Machine-learning estimates, not calculations

crystal; theory; remark; work of separation [J/m²]
Mo(110) on top of C40-type TaSi2(0001); ML-predicted r2SCAN+rVV10; this method has passed no lab check, and failed one on pairs that react; 4.88
monoclinic BiO2(100)/monoclinic YTaO4(001) interface; ML-predicted r2SCAN+rVV10; -; 0.41
P4132 Nb3Al2C(110) on Fm-3m Ag(111); ML-predicted r2SCAN+rVV10; -; 2.58
Ce(111) on top of pseudobrookite-type Ta3N5(110); ML-predicted r2SCAN+rVV10; this method failed its lab check; 2.87
trigonal IrGe4(0001)/hexagonal Ru(0001) interface; ML-predicted r2SCAN+rVV10; -; 3.65
cubic ScSe(100)/cubic Pd(110) interface; ML-predicted r2SCAN+rVV10; -; 3.34
hexagonal ScTe(10-11)/cubic RuAl(100) interface; ML-predicted r2SCAN+rVV10; -; 4.5
hexagonal Zr(10-10)/trigonal MgI2(0001) interface; ML-predicted r2SCAN+rVV10; this method failed a lab check: work of separation; 0.55
cubic YIr2(100)/hexagonal AuSn(0001) interface; ML-predicted r2SCAN+rVV10; -; 3.29
TiAl(101) on top of TiAl-ended antiperovskite-type Ti3AlN(001); ML-predicted r2SCAN+rVV10; this method has passed no lab check, and failed one on pairs that react; 3.1
orthorhombic Pt3Ge2(100)/trigonal SrSb2O6(10-11) interface; ML-predicted r2SCAN+rVV10; this method failed a lab check: work of separation; 1.25
orthorhombic YScO3(001)/rhombohedral SrCN2(01-12) interface; ML-predicted r2SCAN+rVV10; -; 1.42